# Estimates from a network trained on simulations for possibly hypothetical materials

ML-r2SCAN meta-GGA run on tetragonal Cd2OSe [No. 122] finished: compression modulus = 73 GPa